ML estimates.

Q: What does ML-r2SCANh give for orthorhombic La₄FeCo₂O₉ (Pnma) (remark: without LO-TO splitting)?
A: The highest zone-center phonon is 643 cm-1.

Q: What does ML-r2SCAN+rVV10 give for rhombohedral CdIn₄Sb₄S (R3m) (remark: without LO-TO splitting)?
A: The highest zone-center phonon is 275 cm-1.

Q: What does ML-r2SCAN+rVV10 give for orthorhombic CsMgPuS₃ (Cmcm) (remark: without LO-TO splitting)?
A: The highest zone-center phonon is 377 cm-1.

Q: What does ML-r2SCAN+rVV10 give for monoclinic CeMnAg₄Te₅S (C2) (remark: without LO-TO splitting)?
A: The highest zone-center phonon is 286 cm-1.

Q: What does ML-r²SCAN give for monoclinic NaBaAlO₃ (C2/c) (remark: without LO-TO splitting)?
A: The highest zone-center phonon is 812 cm-1.

Q: What does ML-r2SCAN+U give for Li2CrI4 (C2/c) (remark: without LO-TO splitting)?
A: The highest zone-center phonon is 298 cm-1.

Q: What does ML-r2SCAN+rVV10 give for tetragonal Tl₂SnTeSe₄ (I4/mcm) (remark: without LO-TO splitting)?
A: The highest zone-center phonon is 241 cm-1.

Task: estimate the ML-r²SCAN result for orthorhombic CaSc₂O₄ (Pna2₁) (remark: without LO-TO splitting).
Answer: highest zone-center phonon 689 cm-1

Q: What does ML-r²SCAN give for cubic Mg₃₂Cu₅NiO₄₀ (Pm3̄m) (remark: without LO-TO splitting)?
A: The highest zone-center phonon is 639 cm-1.

Q: What does ML-r2SCAN+U give for monoclinic BaTi₃(BO₃)₄ (C2) (remark: without LO-TO splitting)?
A: The highest zone-center phonon is 1362 cm-1.

Task: estimate the ML-r2SCANh result for rhombohedral RbBrO₃ (R3m) (remark: without LO-TO splitting).
Answer: highest zone-center phonon 817 cm-1

Task: estimate the ML-r²SCAN result for triclinic Hg₂ReO₅ (P1̄) (remark: without LO-TO splitting).
Answer: highest zone-center phonon 981 cm-1

Task: estimate the ML-HSE result for KSrB3O6 (C2221) (remark: without LO-TO splitting).
Answer: highest zone-center phonon 1532 cm-1

Q: What does ML-r²SCAN give for hexagonal Na₇GaCoSe₆ (P6₃/mmc) (remark: without LO-TO splitting)?
A: The highest zone-center phonon is 288 cm-1.

Task: estimate the ML-r2SCAN+U result for orthorhombic Ba₄Pd₃O₁₀ (Cmce) (remark: without LO-TO splitting).
Answer: highest zone-center phonon 660 cm-1

Q: What does ML-r2SCAN+U give for TbCrO3 (Pnma) (remark: without LO-TO splitting)?
A: The highest zone-center phonon is 705 cm-1.

Q: What does ML-r²SCAN give for cubic Ca₃Sc₁₀Ni₂S₈O₁₂ (Fd3̄m) (remark: without LO-TO splitting)?
A: The highest zone-center phonon is 629 cm-1.

Task: estimate the ML-r²SCAN result for monoclinic Lu₂ScB₅O₁₂ (C2) (remark: without LO-TO splitting).
Answer: highest zone-center phonon 1428 cm-1

Task: estimate the ML-r2SCAN+U result for KFeO(CO3) (Pnma) (remark: without LO-TO splitting).
Answer: highest zone-center phonon 1551 cm-1

Q: What does ML-r2SCAN+rVV10 give for rhombohedral P₂Se₂S (R3̄m) (remark: without LO-TO splitting)?
A: The highest zone-center phonon is 362 cm-1.

Task: estimate the ML-r²SCAN result for CsLaTiBi2O7 (P21) (remark: without LO-TO splitting).
Answer: highest zone-center phonon 779 cm-1

Task: estimate the ML-r²SCAN result for triclinic K₄B₈Sb₄Se₃S₂₁ (P1̄) (remark: without LO-TO splitting).
Answer: highest zone-center phonon 917 cm-1

Task: estimate the ML-r2SCAN+U+rVV10 result for triclinic Ti₃MnV₃SnBr₂₂ (P1̄) (remark: without LO-TO splitting).
Answer: highest zone-center phonon 297 cm-1

Q: What does ML-r²SCAN give for AlSbO4 (Cmmm) (remark: without LO-TO splitting)?
A: The highest zone-center phonon is 812 cm-1.

Q: What does ML-r²SCAN give for Cs2BaCdSn8S12 (Cc) (remark: without LO-TO splitting)?
A: The highest zone-center phonon is 338 cm-1.

Q: What does ML-r2SCAN+U give for monoclinic MnRuO₄ (P2₁/c) (remark: without LO-TO splitting)?
A: The highest zone-center phonon is 735 cm-1.

Q: What does ML-r²SCAN give for trigonal BiTiTaO₆ (P3̄1c) (remark: without LO-TO splitting)?
A: The highest zone-center phonon is 741 cm-1.

Task: estimate the ML-r2SCAN+U result for triclinic FeAlSi₄O₁₁ (P1) (remark: without LO-TO splitting).
Answer: highest zone-center phonon 1188 cm-1

Q: What does ML-r2SCAN+U give for monoclinic RbCaNiAt₃F₂ (Cc) (remark: without LO-TO splitting)?
A: The highest zone-center phonon is 371 cm-1.

Task: estimate the ML-r2SCAN+rVV10 result for trigonal Mg₂Ga₂Te₅ (P3̄m1) (remark: without LO-TO splitting).
Answer: highest zone-center phonon 282 cm-1

Task: estimate the ML-r2SCANh result for monoclinic Sr₂InReO₆ (P2₁/c) (remark: without LO-TO splitting).
Answer: highest zone-center phonon 788 cm-1

Task: estimate the ML-r2SCANh result for Pb5SeS4 (I4/m) (remark: without LO-TO splitting).
Answer: highest zone-center phonon 177 cm-1